Predictions of a model fitted to DFT for known or invented materials (not first-principles results):

ML-DFT-r2SCAN run on Zn solute in Rh at 750 K finished: grain boundary segregation free energy = -0.24 eV
ML-DFT-r2SCAN run on Zr in Pt at 750 K finished: grain boundary segregation free energy = -0.16 eV
ML-r2SCAN+rVV10 run on Na2Sc4TeS (P4/mmm), (110) surface finished: surface energy = 0.58 J/m²
ML-DFT-r2SCAN run on Ba3CrPb2O9 (P63/mmc) (remark: without LO-TO splitting) finished: highest optical phonon frequency at Γ = 697 cm^-1